Estimated by a model fitted to DFT

α-Al2O3, Sn_{Al}–Si_{Al} center by ML-HSE06 (remark: shallow levels aren't counted) => (2+/0) level relative to the valence band maximum 5.28 eV
monoclinic HfO2 (P21/c), Re on Hf's site next to interstitial K by ML-HSE06 (remark: shallow levels aren't counted) => (4+/3+) level relative to the valence band maximum 1.75 eV
Si3N4 (P63/m), Hf migration by the interstitial mechanism, β-phase, charge +1 by ML-r2SCAN => migration barrier 1.01 eV
sphalerite ZnSe, substitutional boron impurity at the zinc site complexed with a sodium interstitial defect by ML-estimated HSE06 => E_bind for neutral pair from neutral constituents (positive means attraction) 0.74 eV
alpha-quartz SiO2 (P3221), Li_{i}–Li_{Si} center by ML-estimated HSE06 => E_bind for Li_{Si}′′ + Li_{i}^• → (Li_{Si}–Li_{i})′ (positive means attraction) 3.32 eV
cuprite Cu2O, Li_{i}–Y_{Cu} center by estimated HSE06 => E_bind for neutral pair from neutral constituents (positive means attraction) -0.03 eV
2H-WS2 (P63/mmc), N on S's site next to Se on S's site by ML-estimated HSE06 => E_bind for neutral pair from neutral constituents (positive means attraction) -0.02 eV
GaAs, diffusion of the Cl_{As}-Vac_{As} complex, q = +3 by surrogate HSE06 => migration barrier 2.38 eV
monoclinic HfZrO4 (Pc), Sc_{Hf}–B_{Zr} center, long-range-ordered alloy by ML-predicted HSE06 => E_bind for neutral pair from neutral constituents (positive means attraction) 1.12 eV
beta-Ga2O3, O_{Ga}–Nb_{Ga} center by surrogate HSE06 => E_bind for Nb_{Ga}^× + O_{Ga}′′ → (Nb_{Ga}–O_{Ga})′′ (positive means attraction) 1.73 eV
hafnon (HfSiO4), Vac_{Hf}–Ga_{Hf} center by estimated HSE06 (remark: shallow levels aren't counted) => (3−/5−) level relative to the valence band maximum 2.61 eV
Ge, O_{i}–Te_{Ge} center by ML-HSE06 => E_bind for EF at the CBM (positive means attraction) 0.11 eV
GaN, W_{Ga}–Ti_{Ga} center by ML-predicted HSE06 (remark: shallow levels aren't counted) => (3+/2+) level relative to the valence band maximum 1.38 eV
AlN, C_{i}–Sn_{Al} center by ML-estimated HSE06 (remark: shallow levels aren't counted) => (+/0) level's depth below the conduction band minimum 2.76 eV
anatase TiO2, W_{Ti}–Al_{Ti} center by ML-HSE06 (remark: shallow levels aren't counted) => (2+/+) level relative to the valence band maximum 0.57 eV
ZnO, Zr_{Zn}–P_{O} center by surrogate HSE06 => E_bind for P_{O}^× + Zr_{Zn}^•• → (P_{O}–Zr_{Zn})^•• (positive means attraction) 0.21 eV